Surrogate-model predictions

- Pm-3m YZn(100) deposited on I41/amd In2S3(001): ML-predicted r2SCAN+rVV10 (remark: this method failed a lab check: work of separation) work of separation 3.03 J/m²
- P4/mmm NbRu(111) deposited on P63/mmc Zr(0001): ML-predicted r2SCAN+rVV10 work of separation 4.65 J/m²
- P63/mmc Co(10-10) deposited on Im-3m Na(100): ML-predicted r2SCAN+rVV10 work of separation 1.51 J/m²
- Pm-3m LaAlO3(110) deposited on P-43m Cu3VS4(110): ML-predicted r2SCAN+rVV10 work of separation 1 J/m²